# Values estimated by a neural network for known or invented materials (not first-principles results)

## Sc₄Se₃SCl₄(1 0 2) (P2₁/m)
ML-r2SCAN+D4 results
surface energy: 0.31 J/m2

## NaTi4Se8 (F-43m), (110) surface
ML-r2SCAN meta-GGA results
surface energy: 0.28 J/m2